Surrogate-model predictions

We ran ML-estimated HSE06 on Ta substituting for Zr in the first coordination shell of a single Y atom replacing Zr in HfZrO4 (Pc) (an ordered alloy) and found that its binding energy of the neutral pair is 4.33 eV.
When Na replacing an Al atom next to substitutional S on the N sublattice in 2H-AlN is calculated with ML-predicted HSE06, the binding energy at E_F = the conduction band's bottom is 1.15 eV.